Surrogate-model predictions

formula, theory, remark, work of separation [J m-2]
AuBr(001) on Ca4Sb2O(001), surrogate r2SCAN+rVV10, -, 0.3
TiNb3O6(10-11) on AlNbO4(110), surrogate r2SCAN+rVV10, -, 2.7
TiRu(110) on AlF3(10-14), surrogate r2SCAN+rVV10, this method failed a lab check: work of separation, 1.1
P-3m1 BaMg2Sb2(10-11) on Pnnm FeSe2(010), surrogate r2SCAN+rVV10, -, 0.6